Machine-learning estimates, not calculations

Crystal	Functional	Remark	Result
film of R-3c Ni3C (01-12) on P-3m1 CaI2 (0001)	ML-r²SCAN+rVV10	this method failed a lab check: work of separation	interface separation energy 0.54 J m⁻²
film of Pm-3m BaMoO3 (100) on Fm-3m K2Te (110)	ML-r²SCAN+rVV10	this method failed a lab check: work of separation	interface separation energy 0.75 J m⁻²
film of R3m NiS (10-11) on P-3m1 ZrS2 (0001)	ML-r²SCAN+rVV10	this method failed a lab check: work of separation	interface separation energy 0.28 J m⁻²
film of P21/m Nb2Se3 (10-1) on Fd-3m Ti2C (110)	ML-r²SCAN+rVV10	-	interface separation energy 2.41 J m⁻²
film of C2/m Ni3Sn4 (001) on Fm-3m PbTe (110)	ML-r²SCAN+rVV10	this method failed a lab check: work of separation	interface separation energy 0.9 J m⁻²
film of Pm-3m Ti3AlC (110) on C2/m Ni3Sn4 (001)	ML-r²SCAN+rVV10	-	interface separation energy 3.55 J m⁻²
film of I4/mmm K2HgO2 (110) on R-3m MgCN2 (01-12)	ML-r²SCAN+rVV10	-	interface separation energy 0.51 J m⁻²
film of P63/mmc Sr (0001) on P42/mnm V8N (110)	ML-r²SCAN+rVV10	-	interface separation energy 1.82 J m⁻²
P21/m TaS3(10-2) on P42/mnm SnO2(110)	ML-r²SCAN+rVV10	this method failed a lab check: work of separation	interface separation energy 0.51 J m⁻²
Ni(001) on N-ended Ta2N(11−21) (ε-Fe2N structure)	ML-r²SCAN+rVV10	this method has passed no lab check, and failed one on pairs that react	work of interfacial separation per unit area 3.46 J m⁻²
RuB2 (110) (ruthenium diboride type)–Ce (111) interface	ML-r²SCAN+rVV10	this method has passed no lab check, and failed one on pairs that react	work of interfacial separation per unit area 3.76 J m⁻²
film of P63/mmc Ti3SiC2 (0001) on P63/mmc WB2 (0001)	ML-r²SCAN+rVV10	-	interface separation energy 7.18 J m⁻²
film of Fm-3m ScSb (100) on Immm K2PtS2 (011)	ML-r²SCAN+rVV10	this method failed a lab check: work of separation	interface separation energy 0.35 J m⁻²
film of Pbcn Rh2S3 (100) on Fm-3m SrSe (100)	ML-r²SCAN+rVV10	-	interface separation energy 1.12 J m⁻²
Pnma PtGe(001) on Pm-3m HoHg(110)	ML-r²SCAN+rVV10	-	interface separation energy 2.49 J m⁻²
I4/mmm K2MgH4(001) on Fddd RuAl2(001)	ML-r²SCAN+rVV10	-	interface separation energy 0.57 J m⁻²
P63/mmc Ru(0001) on Cmcm AgCuS(001)	ML-r²SCAN+rVV10	this method failed a lab check: work of separation	interface separation energy 2.71 J m⁻²
film of P-6m2 MoC (11-20) on P4132 Ta3Al2C (110)	ML-r²SCAN+rVV10	-	interface separation energy 4.43 J m⁻²
film of I-42m V3S (110) on P42/mnm RuO2 (110)	ML-r²SCAN+rVV10	-	interface separation energy 4.04 J m⁻²
LiGaO2 (010) (β-NaFeO2 type)–Re (0001) interface	ML-r²SCAN+rVV10	this method failed a lab check: a work of adhesion's change between two substrates	work of interfacial separation per unit area 1.61 J m⁻²
Ba(110) on C-ended Ti3AlC(111) (antiperovskite structure)	ML-r²SCAN+rVV10	this method has passed no lab check, and failed one on pairs that react	work of interfacial separation per unit area 2.08 J m⁻²
film of C2/m TiO (001) on I41/amd ScVO4 (110)	ML-r²SCAN+rVV10	this method failed a lab check: work of separation	interface separation energy 2.62 J m⁻²
film of R-3m CuAlO2 (01-12) on Fddd Ag2SeO4 (011)	ML-r²SCAN+rVV10	-	interface separation energy 1.1 J m⁻²
film of P-3m1 TiSe2 (0001) on R-3 MgPSe3 (0001)	ML-r²SCAN+rVV10	this method failed a lab check: work of separation	interface separation energy 0.3 J m⁻²
film of Pmn21 WTe2 (001) on Pnma Co2Si (100)	ML-r²SCAN+rVV10	-	interface separation energy 1.68 J m⁻²
film of P63/mmc Ru (0001) on Fd-3m ScNi2 (100)	ML-r²SCAN+rVV10	-	interface separation energy 4.15 J m⁻²
film of I4/mcm W2B (001) on Pm-3m YZn (100)	ML-r²SCAN+rVV10	-	interface separation energy 4.07 J m⁻²
P63/mmc Ti(10-10) on Fd-3m Ge(110)	ML-r²SCAN+rVV10	this method failed a lab check: work of separation	interface separation energy 3.54 J m⁻²
film of Fm-3m BaO (100) on Ibam SiSe2 (110)	ML-r²SCAN+rVV10	-	interface separation energy 0.26 J m⁻²
film of Pnma CoB (001) on Fm-3m HfB12 (100)	ML-r²SCAN+rVV10	-	interface separation energy 4.64 J m⁻²
Nb2O5 (110) (B-type pentoxide type)–La (111) interface	ML-r²SCAN+rVV10	this method failed a lab check: a work of adhesion's change between two substrates	work of interfacial separation per unit area 2.88 J m⁻²
film of Pbcn W2C (111) on P63/mmc Mg (10-11)	ML-r²SCAN+rVV10	-	interface separation energy 3 J m⁻²